Machine-learning estimates for possibly hypothetical materials (not simulated directly).

Calculations on Li2Ca2(CO3)3 [R3] with ML-r2SCAN shifted to the HSE06 gap yield an estimated offset of the absorption onset above the band gap of 0.346 eV.